Machine-learning estimates, not calculations

{"formula": "zinc-blende CdTe", "case": "F on Te's site next to interstitial O", "xc": "ML-predicted HSE06", "remark": "shallow levels aren't counted", "energy of the +1/-1 transition above the valence band top [eV]": 1.41}
{"formula": "sapphire (Al2O3)", "case": "complex of iodine at an oxygen site and lanthanum in place of one aluminum atom", "xc": "surrogate HSE06", "remark": "shallow levels aren't counted", "+1/-1 charge-state transition energy above the VBM [eV]": 7.23}
{"formula": "c-BN", "case": "single Re atom replacing B paired with F on the N sublattice at nearest-neighbour distance", "xc": "estimated HSE06", "remark": "shallow levels aren't counted", "ε(+4/+3) referenced to the valence band edge [eV]": 1.12}
{"formula": "monoclinic ZrO2", "case": "interstitial Cr atom paired with one N atom in place of a host O atom at nearest-neighbour distance", "xc": "ML-predicted HSE06", "remark": "shallow levels aren't counted", "(+8/+7) level measured from the valence band maximum [eV]": 0.44}
{"formula": "Hf0.5Zr0.5O2 in hafnia's polar orthorhombic form, with Hf and Zr in alternate (001) planes", "case": "Al occupying one Zr site directly beside one Be atom in an interstitial position", "xc": "ML-HSE06", "remark": "shallow levels aren't counted", "ε(+2/+1) − E_V [eV]": 0.45}
{"formula": "cubic diamond (C)", "case": "V_C-N_i complex", "xc": "estimated HSE06", "remark": "shallow levels aren't counted", "-1/-2 thermodynamic level (from VBM) [eV]": 4.64}
{"formula": "MgO", "sg": "Fm-3m", "case": "As-on-Mg substitution as a nearest neighbour of an extra O atom between lattice sites", "xc": "ML-HSE06", "remark": "shallow levels aren't counted", "ε(+1/-1) − E_V [eV]": 3.78}
{"formula": "SiGe, ordered as zinc blende (the real alloy is random)", "case": "Hf on Si's site next to interstitial C", "xc": "ML-estimated HSE06", "remark": "shallow levels aren't counted", "ε(0/-1) referenced to the valence band edge [eV]": 0.86}
{"formula": "monoclinic HfO2", "case": "Lu on Hf's site next to interstitial K", "xc": "estimated HSE06", "remark": "shallow levels aren't counted", "0/-2 level relative to the VBM [eV]": 5.68}
{"formula": "c-elemental silicon", "case": "complex of the N interstitial and the vanadium interstitial", "xc": "ML-predicted HSE06", "remark": "shallow levels aren't counted", "ε(1+/0) − E_v [eV]": 0.7}
{"formula": "bulk 2H-MoS2", "case": "Cl at a site normally held by S next to Cl at an interstitial site", "xc": "ML-predicted HSE06", "remark": "shallow levels aren't counted", "thermodynamic +2/+1 level above the valence band [eV]": 0.33}
{"formula": "2H-WS2", "sg": "P63/mmc", "case": "Mn atom occupying a W site paired with a H interstitial", "xc": "estimated HSE06", "remark": "shallow levels aren't counted", "thermodynamic +1/0 level above the valence band [eV]": 0.09}
{"formula": "zinc-blende AlAs", "sg": "F-43m", "case": "nearest-neighbour pair of Zr substituting for Al and the V_As defect", "xc": "ML-predicted HSE06", "remark": "shallow levels aren't counted", "ε(+1/0) − E_V [eV]": 0.81}
{"formula": "4H-SiC", "case": "1NN complex of an interstitial Cl atom with substitutional Ti on the Si site", "xc": "ML-estimated HSE06", "remark": "shallow levels aren't counted", "ε(0/-1) − E_V [eV]": 2.5}
{"formula": "sinoite (Si2N2O)", "case": "complex of Al on the Si site and Hf replacing a Si atom", "xc": "ML-estimated HSE06", "remark": "shallow levels aren't counted", "+1/0 charge-state transition energy above the VBM [eV]": 0.1}
{"formula": "β-Ga2O3", "case": "gallium atom at an interstitial site paired with interstitial sodium", "xc": "ML-predicted HSE06", "remark": "shallow levels aren't counted", "+4/+2 level, VBM-referenced [eV]": 3.22}
{"formula": "cubic Y2O3", "sg": "Ia-3", "case": "interstitial H next to interstitial N", "xc": "surrogate HSE06", "remark": "shallow levels aren't counted", "(+4/+3) level measured from the valence band maximum [eV]": 0.3}
{"formula": "alpha-quartz SiO2", "case": "Al occupying one Si site next to Nb substituting for Si", "xc": "surrogate HSE06", "remark": "shallow levels aren't counted", "-1/-2 ionization level above the VBM [eV]": 7}
{"formula": "wurtzite AlN", "sg": "P63mc", "case": "first-neighbour pair formed by C occupying one Al site and Ni at an interstitial site", "xc": "ML-HSE06", "remark": "shallow levels aren't counted", "+2/+1 level relative to the VBM [eV]": 1.73}
{"formula": "bixbyite In2O3", "sg": "Ia-3", "case": "Te-on-O substitution and N on the O sublattice side by side", "xc": "estimated HSE06", "remark": "shallow levels aren't counted", "location of ε(+2/+1) above the valence band edge [eV]": 1.3}
{"formula": "α-quartz GeO2", "case": "interstitial N atom and an interstitial Na atom side by side", "xc": "ML-estimated HSE06", "remark": "shallow levels aren't counted", "ε(+2/+1) − E_V [eV]": 1.66}
{"formula": "cassiterite (SnO2)", "case": "nearest-neighbor pair of substitutional germanium on the tin sublattice and a Ca_Sn substitution", "xc": "surrogate HSE06", "remark": "shallow levels aren't counted", "ε(0/-1) referenced to the valence band edge [eV]": 0.97}
{"formula": "cubic GaSb", "case": "nearest-neighbor pair of Mg at a Ga site and Br substituting for Sb", "xc": "ML-HSE06", "remark": "shallow levels aren't counted", "E(0/-1) − E_VBM [eV]": 0.63}
{"formula": "hafnon (HfSiO4)", "case": "nearest-neighbor pair of S at an O site and Cd on the Hf site", "xc": "ML-HSE06", "remark": "shallow levels aren't counted", "transition level above valence band (0/-2) [eV]": 2.55}
{"formula": "zinc-blende ZnSe", "sg": "F-43m", "case": "1NN complex of a single Cl atom replacing Se with an interstitial C atom", "xc": "estimated HSE06", "remark": "shallow levels aren't counted", "transition level above valence band (+2/+1) [eV]": 0.08}
{"formula": "2H-WSe2", "case": "B_W substitution next to a N_Se substitution", "xc": "estimated HSE06", "remark": "shallow levels aren't counted", "-1/-2 thermodynamic level (from VBM) [eV]": 0.69}
{"formula": "wurtzite GaN", "case": "empty Ga lattice site next to a single Co interstitial", "xc": "ML-HSE06", "remark": "shallow levels aren't counted", "transition level above valence band (+1/0) [eV]": 1.1}
{"formula": "zircon, ZrSiO4", "case": "Na occupying one Si site and La substituting for Zr on neighbouring sites", "xc": "surrogate HSE06", "remark": "shallow levels aren't counted", "transition level above valence band (-2/-3) [eV]": 2.8}
{"formula": "zinc-blende InP", "case": "O substituting for P and substitutional F on the P site side by side", "xc": "ML-HSE06", "remark": "shallow levels aren't counted", "transition level above valence band (+2/+1) [eV]": 0.58}
{"formula": "crystalline InGaZnO4, with Ga and Zn ordered in rows", "case": "Ag substituting for Zn adjacent to Se substituting for O", "xc": "ML-predicted HSE06", "remark": "shallow levels aren't counted", "+3/+1 thermodynamic level (from VBM) [eV]": 0.8}
{"formula": "wurtzite BeO", "sg": "P63mc", "case": "Ag on Be's site next to P on O's site", "xc": "ML-HSE06", "remark": "shallow levels aren't counted", "ε(+3/+2) above the valence band maximum [eV]": 0.81}